# ML estimates (not simulated directly)

At the ML-r2SCAN+rVV10 level, amorphous Al69Ti22Mg9 oxide (remark: a learned potential made the glass) shows an elastic modulus of 146 GPa. At the ML-r2SCAN+rVV10 level, amorphous Ga/Te-doped ZnO (18 cation % Ga and 3 cation % Te) (remark: a learned potential made the glass) shows an elastic modulus of 89 GPa. At the ML-r²SCAN level, amorphous Fe83B9Si8 (remark: a learned potential made the glass; the modulus is about 15% above a fully relaxed glass's) shows an elastic modulus of 156 GPa. At the ML-r2SCAN+rVV10 level, amorphous Si76Y13P11 oxynitride with 75% N (remark: a learned potential made the glass) shows an elastic modulus of 186 GPa. At the ML-r²SCAN level, B₀.₄₃Co₀.₂₈Fe₀.₁₈Mo₀.₁₁ glass (remark: a learned potential made the glass; the modulus is about 15% above a fully relaxed glass's) shows an elastic modulus of 231 GPa. According to ML-r2SCAN+rVV10, silicon magnesium zinc oxynitride glass (Mg/(Si+Mg+Zn) = 0.43, Zn/(Si+Mg+Zn) = 0.14, N/(N+O) = 0.54) (remark: a learned potential made the glass) has an elastic modulus of 147 GPa. At the ML-r2SCAN+rVV10 level, Nb₀.₄₇Te₀.₄₅W₀.₀₈O₂.₃₁ glass (remark: a learned potential made the glass) shows an elastic modulus of 57 GPa. At the ML-r2SCAN+rVV10 level, silicon yttrium oxynitride glass (Y/(Si+Y) = 0.41, N/(N+O) = 0.32) (remark: a learned potential made the glass) shows an elastic modulus of 118 GPa. At the ML-r2SCAN+rVV10 level, Al₀.₃Hf₀.₂₆Ge₀.₂₄La₀.₂O₁.₇₅ glass (remark: a learned potential made the glass) shows an elastic modulus of 107 GPa. At the ML-r2SCAN+rVV10 level, Te₀.₆₁Ag₀.₃₉ glass (remark: a learned potential made the glass) shows an elastic modulus of 34.0 GPa. According to ML-r²SCAN, amorphous Zr89Ti11 (remark: a learned potential made the glass; the modulus is about 15% above a fully relaxed glass's) has an elastic modulus of 63 GPa. At the ML-r2SCAN+rVV10 level, W₀.₅₇Si₀.₄₃O₂.₅₇ glass (remark: a learned potential made the glass) shows an elastic modulus of 42.1 GPa.